Surrogate-model predictions

formula  method  remark  ideal work of separation [J m-2]
V2AlC (0001) on V3Sn (110)  ML-predicted r2SCAN+rVV10  -  5.05
NiAl (111) on ZrSi (001)  ML-predicted r2SCAN+rVV10  -  3.67
Sn (100) on PbS (110)  ML-predicted r2SCAN+rVV10  this method failed a lab check: work of separation  0.64
NbP (001) on SnS (100)  ML-predicted r2SCAN+rVV10  this method failed a lab check: work of separation  2.61
TiO2 (100) (P4_2/mnm) on CaMg2Sb2 (10-11)  ML-predicted r2SCAN+rVV10  -  0.7
TiSi2 (010) (Fddd) on Y2MoO6 (110)  ML-predicted r2SCAN+rVV10  this method failed a lab check: work of separation  1.08
NiAl (110) on B6P (0001)  ML-predicted r2SCAN+rVV10  this method failed a lab check: work of separation  3.25
bcc W (100) on BaPdS2 (010)  ML-predicted r2SCAN+rVV10  this method failed a lab check: work of separation  2.3
Y5Si3 (0001) on hexagonal CdSe (10-10)  ML-predicted r2SCAN+rVV10  this method failed a lab check: work of separation  1.9
Pb(111) on W-ended WC(0001) (tungsten carbide structure)  ML-predicted r2SCAN+rVV10  this method has passed no lab check, and failed one on pairs that react  2.6
P63/mmc Zr2InN(0001) on R-3m NaLuS2(0001)  ML-predicted r2SCAN+rVV10  this method failed a lab check: work of separation  0.54
R-3m HgIn(10-14) on R-3m Ca2AsI(0001)  ML-predicted r2SCAN+rVV10  this method failed a lab check: work of separation  0.53
Pm-3m PdCu3(100) on P4/nmm NdOBr(001)  ML-predicted r2SCAN+rVV10  this method failed a lab check: work of separation  0.45
V3Si (110) on Ru (10-10)  ML-predicted r2SCAN+rVV10  -  5.74
P6/mmm ThNi2(0001) on P6/mmm YSi2(10-10)  ML-predicted r2SCAN+rVV10  -  4.29
I4/m Ti4O5(001) on I4/mcm V5Si3(100)  ML-predicted r2SCAN+rVV10  -  3.29
CoGa3 (001) on AgGaSe2 (101)  ML-predicted r2SCAN+rVV10  this method failed a lab check: work of separation  1.34
BiTi8O7 (010) on cubic TaN (100)  ML-predicted r2SCAN+rVV10  -  2.17
MgB2 (0001) on RbSmO2 (10-14)  ML-predicted r2SCAN+rVV10  this method failed a lab check: work of separation  1.33
LuRh2 (100) on Cs2PtCl6 (100)  ML-predicted r2SCAN+rVV10  this method failed a lab check: work of separation  0.56
CrB (111) on ScPt3 (100)  ML-predicted r2SCAN+rVV10  -  4.09
CaTi2O4 (001) on TaB2 (10-12)  ML-predicted r2SCAN+rVV10  -  2.03
Ba (110)–C (110) (diamond type) interface  ML-predicted r2SCAN+rVV10  this method failed its lab check  2.54
AgMg(110) on PtCoO2(01−12) (delafossite structure)  ML-predicted r2SCAN+rVV10  this method has passed no lab check, and failed one on pairs that react  2.2
HoHg (110) on Dy2O3 (110)  ML-predicted r2SCAN+rVV10  this method failed a lab check: work of separation  2.05
Fm-3m Pb(110) on Fm-3m Co(100)  ML-predicted r2SCAN+rVV10  -  2.36
Ti (0001) on SrTe (100)  ML-predicted r2SCAN+rVV10  this method failed a lab check: work of separation  1.14
Ag (111) on Mg3Sb2 (0001)  ML-predicted r2SCAN+rVV10  this method failed a lab check: work of separation  1.23
Pd2Ge (11-21) on IrO2 (100)  ML-predicted r2SCAN+rVV10  -  1.96
Fm-3m TbAs(100) on I4/mcm Ta2Ni(101)  ML-predicted r2SCAN+rVV10  -  2.77
Nb5Ge3 (110) on CdBr2 (0001)  ML-predicted r2SCAN+rVV10  this method failed a lab check: work of separation  0.66
ZrN (100) on Nb4O5 (101)  ML-predicted r2SCAN+rVV10  -  2.12